Estimates, from a fitted model

# ML-estimated formation enthalpy [eV/atom]; ML-estimated θ_D [K]; ML-estimated bulk modulus B [GPa]; ML-estimated atomic volume Ω [Å³]
Ni0.9Sb0.1: -0.10 376 180 11.68
H3RuO4: -1.0 416 41.5 8.94
Ag<sub>2</sub>O<sub>7</sub>Ti<sub>3</sub> (#11): -2.5 379 132 12.15
Cu<sub>2</sub>Ta: -0.01 333 180 13.64
LiPSn: -0.44 313 35.4 21.4
iron trihydride (FeH<sub>3</sub>): 0.08 734 107 5.73
LuRh<sub>3</sub>: -0.56 308 181 15.84
Ag<sub>18</sub>BaGe<sub>2</sub>Se<sub>12</sub>Te<sub>2</sub>: -0.31 156 45.4 23.6
AuTl<sub>3</sub>: -0.02 95.3 43.6 25.7
ClF<sub>2</sub>KO<sub>2</sub>: -1.1 206 13.9 16.98
Cu<sub>4</sub>LaSi: -0.32 311 104 15.95
Cu<sub>1.9</sub>Bi<sub>0.1</sub>O: -0.59 184 104 13.31
Ge<sub>3</sub>La<sub>2</sub>P<sub>6</sub>: -0.70 322 63 22.4
FeHoN<sub>3</sub> (#62): -0.76 458 171 11.40
Ga<sub>2</sub>Sb: -0.08 215 54 23.2
K3AlH6: -0.32 378 22.1 15.42